Surrogate-model predictions

wurtzite AlN, Be substituting for Al adjacent to Fe at a site normally held by Al by surrogate HSE06 -> binding energy with the Fermi level at mid-gap 0.11 eV
rutile TiO2, 1NN complex of Si on the O sublattice with the S_O substitutional defect by ML-predicted HSE06 -> binding energy (positive if they attract) (S_O(0) + Si_O(+2) → S_O–Si_O(+2)) 0.81 eV
monoclinic HfO2, P-on-O substitution adjacent to one W atom in place of a host Hf atom by ML-HSE06 -> binding energy with pair and constituents neutral 2.35 eV
zinc-blende BN, Sn-on-B substitution in the first coordination shell of the W_B substitutional defect by surrogate HSE06 (remark: shallow levels aren't counted) -> E_C − ε(+1/0) 1.69 eV
monoclinic ZrO2, Ga on Zr's site next to Zn on Zr's site by surrogate HSE06 (remark: shallow levels aren't counted) -> distance of the +1/0 level below the conduction band 4.68 eV
wurtzite ZnO, Ca substituting for Zn paired with a Si atom occupying an O site by ML-estimated HSE06 -> equilibrium binding energy at the conduction band's bottom -0.3 eV
c-Si, nearest-neighbor pair of interstitial nitrogen and a F_i interstitial by estimated HSE06 -> energy lowering upon pairing, F_i(+1) + N_i(-1) → F_i–N_i(0) 2.15 eV
GeO2, Cu in interstitial configuration in the 0 charge state, α-quartz by ML-estimated r2SCAN -> migration enthalpy 0.25 eV
HfZrO4 (Pc), nitrogen atom at an interstitial site beside tantalum substituting for zirconium, an ordered alloy by ML-predicted HSE06 -> binding energy of the complex formed via Ta_Zr(-3) + N_i(-1) → Ta_Zr–N_i(-4) 0.12 eV
InGaZnO4 (P2/m), 1NN complex of substitutional F on the O site with substitutional Ba on the Ga site, an ordered alloy by ML-predicted HSE06 (remark: shallow levels aren't counted) -> +2/+1 thermodynamic level (from VBM) 0.43 eV
Al2O3, +3 state of diffusing Sb interstitials, θ-phase by ML-HSE06 -> migration barrier 1.45 eV
β-Ga2O3, Se atom at an interstitial site with charge +6 by surrogate r2SCAN -> migration barrier 2.06 eV
zinc-blende BAs, nearest-neighbor pair of Ca on the B site and an As atom occupying a B site by surrogate HSE06 -> binding energy (positive if they attract) (As_B(+2) + Ca_B(-1) → As_B–Ca_B(+1)) 0.95 eV
4H-SiC, S_C substitution beside substitutional chlorine on the carbon sublattice by surrogate HSE06 -> binding energy (positive if they attract) (between neutral defects) 0.72 eV
2H-WSe2, Cd at a site normally held by W immediately neighbouring one Ni atom in an interstitial position by ML-HSE06 -> binding energy of the +1 complex 0.57 eV
wurtzite GaN, substitutional P on the N site immediately neighbouring one Ni atom in an interstitial position by surrogate HSE06 -> neutral binding energy 0.26 eV
CuAu-I ordered InGaAs2 (P-4m2), nearest-neighbour pair of the K_i defect and the F-on-As substitution, an ordered alloy by surrogate HSE06 -> defect-pair binding energy for F_As(+2) + K_i(+1) → F_As–K_i(+3) -0.32 eV
alpha-quartz SiO2 (P3221), Lu substituting for Si with Ga occupying one O site as its nearest neighbour by surrogate HSE06 (remark: shallow levels aren't counted) -> 0/-1 ionization level above the VBM 5.18 eV
zinc-blende GaSb, Ba_Ga-V_Ga pair by surrogate HSE06 -> charge-conserving binding energy for Ba_Ga(-1) + v_Ga(-3) → Ba_Ga–v_Ga(-4) -0.12 eV
MgO (Fm-3m), Ni hopping via vacancies, rock-salt, on Mg's site, paired with a vacancy of Mg, charge 0 by estimated r2SCAN -> long-range migration barrier 2.57 eV
bulk 2H-MoS2, nearest-neighbor pair of a N_S substitution and an Al_Mo substitution by ML-predicted HSE06 (remark: shallow levels aren't counted) -> E_C − ε(0/-1) 1.29 eV
ZB InP, As_In-I_P pair by ML-predicted HSE06 -> binding energy (Fermi level at mid-gap) 0.63 eV
cubic In2O3, Ga on O's site next to Li on In's site by estimated HSE06 -> binding energy for all-neutral constituents 5.35 eV
β-Si3N4 (P63/m), Nb on Si's site next to interstitial C by ML-predicted HSE06 (remark: shallow levels aren't counted) -> 0/-1 level below the conduction band minimum 2.86 eV
diamond-cubic Ge (Fd-3m), vanadium (V, which isn't a vacancy) on Ge's site next to interstitial Cr by ML-HSE06 hybrid DFT (remark: shallow levels aren't counted) -> transition level above valence band (+1/0) 0.43 eV
zinc-blende GaP, Ni interstitial and a single Zn atom replacing Ga side by side by ML-HSE06 -> binding energy (positive if they attract) (Zn_Ga(-1) + Ni_i(+2) → Zn_Ga–Ni_i(+1)) 0.99 eV
diamond, Be interstitial directly beside a single K interstitial by estimated HSE06 (remark: shallow levels aren't counted) -> thermodynamic charge transition level (+2/+1) from the valence band 2.02 eV